Surrogate-model predictions

| Formula | Symmetry | Case | Method | Remark | Result |
|---|---|---|---|---|---|
| bulk hexagonal BN | - | C_N-La_B pair | estimated HSE06 | shallow levels aren't counted | ε(0/-1) − E_V 3.34 eV |
| cubic Y2O3 | Ia-3 | nearest-neighbor pair of antimony substituting for yttrium and carbon on the yttrium site | ML-HSE06 | shallow levels aren't counted | ε(-4/-5) above the valence band maximum 5.36 eV |
| In0.5Ga0.5As, with In and Ga in alternate (001) planes (the real alloy is mostly random) | - | single Ti atom replacing In next to a single Ta atom replacing Ga | ML-predicted HSE06 | shallow levels aren't counted | thermodynamic +3/+2 level above the valence band 0.13 eV |
| rutile SnO2 | - | interstitial Li in the first coordination shell of P on the O sublattice | estimated HSE06 | shallow levels aren't counted | +1/0 level relative to the VBM 1.81 eV |
| wurtzite AlN | - | Ca on Al's site next to interstitial N | ML-estimated HSE06 | shallow levels aren't counted | transition level above valence band (-2/-4) 5.32 eV |
| rutile TiO2 | - | Ni_i defect immediately neighbouring the Ga-on-O substitution | ML-HSE06 | shallow levels aren't counted | +5/+4 level relative to the VBM 1.75 eV |
| m-HfO2 | - | nearest-neighbour configuration of Be on the Hf sublattice and interstitial Li | ML-predicted HSE06 | shallow levels aren't counted | ε(+1/-1) − E_V 1.14 eV |
| α-Al2O3 | - | nearest-neighbor pair of interstitial Cr and substitutional P on the O sublattice | estimated HSE06 | shallow levels aren't counted | position of the +3/+2 level above the VBM 1.98 eV |
| A-La2O3 | - | C substituting for La paired with the In-on-La substitution at nearest-neighbour distance | ML-estimated HSE06 | shallow levels aren't counted | +4/+3 ionization level above the VBM 0.31 eV |
| quartz (SiO2) | P3221 | Se replacing an O atom beside a B_Si substitution | ML-HSE06 | shallow levels aren't counted | +1/0 ionization level above the VBM 2.5 eV |
| bixbyite In2O3 | - | Cl on O's site next to interstitial C | ML-HSE06 | shallow levels aren't counted | transition level above valence band (+5/+3) 1.41 eV |
| β-Si3N4 | P63/m | nearest-neighbour configuration of the Na_Si substitutional defect and H at an interstitial site | ML-estimated HSE06 | shallow levels aren't counted | location of ε(-2/-4) above the valence band edge 5.44 eV |
| β-Ga2O3 | - | single F interstitial as a nearest neighbour of Hf substituting for Ga | estimated HSE06 | shallow levels aren't counted | thermodynamic +1/0 level above the valence band 0.8 eV |
| wurtzite GaN | P63mc | Ba_Ga-V_Ga pair | ML-estimated HSE06 | shallow levels aren't counted | thermodynamic charge transition level (+2/+1) from the valence band 0.48 eV |
| InGaZnO4 | P2/m | tungsten substituting for indium paired with a lithium interstitial, an ordered alloy | ML-HSE06 | shallow levels aren't counted | ε(+4/+3) referenced to the valence band edge 1.75 eV |
| silicon | - | Cl interstitial next to an interstitial Cu atom | surrogate HSE06 | shallow levels aren't counted | energy of the +1/0 transition above the valence band top 0.7 eV |